KHf₃N₄ [R-3m] | ML-HSE06 | estimated Eg 0.00 eV
Cs₃Pd₆Se₈ [Amm2], (111) surface | ML-r²SCAN+rVV10 | VBM depth below vacuum 4.13 eV
interface between Al₃Os and a-ZrO₂, interfacial oxygen 2 nm⁻² | ML-r2SCAN (remark: a learned potential made the glass) | unrelaxed work of adhesion 3.13 J m-2
Ba₈LaY₇Te₄S₁₂ [R3m], (10-14) surface | ML-PBEsol | surface energy σ 0.48 J m-2
Na₂BeS₂ [Ibam], temperature: 300 | ML-r²SCAN+rVV10 | mean κ_lat at room temperature with no phonon–isotope scattering (r2SCAN phonon BTE) 2.81 W/(m K)
amorphous Ti₀.₅₈Sr₀.₄₂O₀.₇₉N₀.₅₂₇ | ML-r2SCAN (remark: a learned potential made the glass) | estimated bandgap energy with band tails included 2.46 eV
Pt (111) in contact with GeO₂ (100) (rutile structure) | ML-r²SCAN+rVV10 (remark: this method failed a lab check) | work of separation W_sep 0.54 J m-2
Ba₂Hf₇O₁₆ [R-3], (0001) surface | ML-r2SCAN | r²SCAN ΔE_ads(O) 2.58 eV
Sc₁₀Cu₄NiPt [I4/mcm] | ML-r2SCAN | resistivity ρ at 300 K 158 uOhm cm
KTaₓSb₁₋ₓO₃ (x = 0.75)/NaNbO₃ interface on SrTiO₃(001) | an ML model of a dielectric-dependent hybrid with spin–orbit coupling (remark: this method failed a lab check) | valence-band offset (KTa₀.₇₅Sb₀.₂₅O₃ minus NaNbO₃) -0.32 eV
TiAg₅Zn [P4mm] | ML-r2SCAN | estimated Eg 0.00 eV
CaAgZnSi₂ [I-4m2] | ML-r2SCAN | G-modulus 52 GPa